We used a machine-learned model to estimate what the named method would give for every value below; these are not calculations or measurements. Some random noise has been added.

If ML-predicted HSE06 is used for Nb on the Si sublattice immediately neighbouring Cd occupying one Ge site in SiGe, the resulting binding energy (drop in energy from two distant neutral defects to one neutral pair) is 1.4 eV.
The segregation energy (energy change on moving the dopant from inside the semiconductor to its most stable interface site) obtained with ML-predicted r2SCAN for one Al atom in place of a host Ge atom at the interface of TiGe2 on Ge(111) (remark: an idealized interface) is -0.5 eV.
Based on ML-predicted r2SCAN, the segregation energy (energy change on moving the dopant from inside the semiconductor to its most stable interface site) for an extra C atom between lattice sites located at the Ge(001)/Mo8P5 boundary (remark: an idealized interface) is estimated at about -2.8 eV.
Density functional theory with ML-predicted r2SCAN puts the energy of segregation (dopant at the optimal interface site minus dopant in the semiconductor) for the Pt_i defect at the SiGe(110) face beneath a layer of PtSi (remark: an idealized interface) at about -2.1 eV.
At the ML-predicted r2SCAN+rVV10 level, the relaxed film-substrate work of separation for K(110) deposited over S at 2.83 monolayer coverage on tungsten carbide-type MoC(10-11) (remark: this method has passed no lab check, and failed one on pairs that react) is 2.32 J/m2.
The ML-predicted r2SCAN value of the segregation energy (minimum dopant energy over interface sites minus its energy within the semiconductor) for one Mg atom in place of a host Si atom at the buried interface of BaGe6 (relaxed from COD 4341768)-covered Si(110) (remark: an idealized interface) is -2.54 eV.
For reference, the ML-predicted HSE06 interstitial-to-cluster binding energy for the H interstitial held at the dopant-decorated vacancy GeV in silicon (remark: all defects neutral) is 2.5 eV.
For Ag at an interstitial site with a single Au atom replacing Zn as its nearest neighbour in wurtzite ZnO, we find the ML-predicted HSE06 neutral complex binding energy to be about 3.6 eV.
The pairing energy (isolated neutral defects minus neutral pair, positive if bound) that ML-predicted HSE06 assigns to Bi substituting for S and Se on the S sublattice side by side in bulk 2H-WS2 is 0.1 eV.
ML-predicted HSE06 pair stabilization energy (energy saved by combining two neutral defects into a neutral complex) for a pair of adjacent defects in silicon comprising one F atom in an interstitial position and the Au interstitial: about 1.40 eV.
The ML-predicted HSE06 result for the neutral-pair binding energy of a single Zr interstitial and the Zn_i defect on neighbouring sites in wurtzite AlN is 0.20 eV.
Turning to one Bi atom in place of a host Se atom next to Li occupying one Zn site in ZnSe (remark: all defects neutral), the ML-predicted HSE06 defect-defect binding energy amounts to 0.80 eV.
